Surrogate-model predictions

Calculations on a N_i interstitial beside indium replacing a hafnium atom in baddeleyite-type HfO2 with surrogate HSE06 (remark: shallow levels aren't counted) yield an energy of the -2/-4 transition below the conduction band bottom of 1.77 eV.
Calculations on a complex of zinc at the silicon position and a vanadium interstitial in zinc blende GeSi (ordered arrangement of the alloy atoms) with ML-estimated HSE06 (remark: shallow levels aren't counted) yield a transition level below conduction band (+1/0) of 0.83 eV.